Surrogate-model predictions

According to ML-predicted r²SCAN+rVV10, ZnAl$_2$O$_4$(111) covered by CaGa$_2$As$_2$(10$\bar{1}$4) has an interface separation energy of 2.05 J/m^2.